These calculated values have been blurred a little, so none is exact.

Modelling a pair made of a Cu interstitial and Al-site La (Cuᵢ–La_Al) in α-aluminum oxide (No. 167) with approximate DFT-HSE06, one finds that the binding energy of the complex (positive = bound) for neutral pair from neutral constituents is 0.4 eV.
Next is a pair made of a H interstitial and Si-site P (Hᵢ–P_Si) in sinoite (disilicon dinitride oxide), where approximate DFT-HSE06 puts the binding energy of the complex (positive = bound) for neutral pair from neutral constituents at 3.5 eV.
In this work, the binding energy of the complex (positive = bound) for neutral pair from neutral constituents for a pair made of Cd-site Na and Cd-site Na (Na_Cd–Na_Cd) in sphalerite-type cadmium telluride (remark: a lower state of Na_Cd–Na_Cd(0) may be missing) at the approximate DFT-HSE06 level is 1.12 eV.
We consider a pair made of a Li interstitial and Hf-site Sr (Liᵢ–Sr_Hf) in monoclinic hafnia (No. 14) (remark: the host may rearrange around Sr_Hf(0)), for which the approximate DFT-HSE06 binding energy of the complex (positive = bound) for neutral pair from neutral constituents is about 4.4 eV.
Evaluating the binding energy of the complex (positive = bound) for neutral pair from neutral constituents for C on Ga's site next to Ge on Ga's site in wurtzite GaN (P63mc) with approximate DFT-HSE06 gives -0.1 eV.
For the binding energy of the complex (positive = bound) for neutral pair from neutral constituents of Fe on Ga's site next to Mg on Ga's site in β-Ga2O3 (C2/m), approximate DFT-HSE06 yields about 0.81 eV.
Modelling Al on C's site next to Ge on C's site in C (Fd-3m) with approximate DFT-HSE06, one finds that the binding energy of the complex (positive = bound) for neutral pair from neutral constituents is -0.24 eV.
In approximate DFT-HSE06, the binding energy of the complex (positive = bound) for neutral pair from neutral constituents associated with a pair made of Ga-site Mg and Ga-site Cd (Mg_Ga–Cd_Ga) in cubic gallium(III) phosphide is about 0.3 eV.
According to approximate DFT-HSE06, the binding energy of the complex (positive = bound) for neutral pair from neutral constituents for Se on P's site next to Sn on In's site in zinc-blende InP (F-43m) equals about 0.1 eV.
Modelling a pair made of a vacancy on the N sublattice and Al-site Y (V_N–Y_Al) in wurtzite aluminum nitride with approximate DFT-HSE06, one finds that the binding energy of the complex (positive = bound) for neutral pair from neutral constituents is 1.55 eV.
